These calculated values have been blurred a little, so none is exact

compound & symmetry & case & method & remark & result \\
\hline
α-Al2O3 & - & C_O-H_i pair & approximate HSE06 & C_O–H_i(+7) may not be converged; C_O(+6) may not be converged & binding energy of the pair in charge state +7 -1.98 eV \\
monoclinic HfO2 & P21/c & first-neighbour pair formed by the O vacancy and Lu occupying one Hf site & approximate HSE06 & - & ε(-1/-2) measured down from the conduction band edge -0.08 eV \\
bixbyite Y2O3 & - & vacancy on the Y site beside a Ge atom occupying an Y site & approximate HSE06 & the host may rearrange around Ge_Y–v_Y(+1) & ε(+1/-2) − E_V 1.64 eV \\
wurtzite GaN & - & C_Ga-Si_Ga pair & approximate HSE06 & - & E_B (neutral) 0.76 eV \\
β-Ga2O3 & - & 1NN complex of a vacancy left by a missing O atom with the Si_Ga substitutional defect & approximate HSE06 & Si_Ga–v_O(+3) has rearranged away from the named sites & position of the +3/+1 level above the VBM 2.94 eV \\
wurtzite AlN & - & Be_Al substitutional defect paired with Be at a site normally held by Al at nearest-neighbour distance & approximate HSE06 & the host may rearrange around Be_Al–Be_Al(+1) & complex binding energy for total charge +1 0.59 eV \\
4H-SiC & - & first-neighbour pair formed by the C_i defect and one B atom in place of a host C atom & approximate HSE06 & B_C–C_i(+2) has rearranged away from the named sites & association energy for B_C(0) + C_i(+2) → B_C–C_i(+2) 4.37 eV \\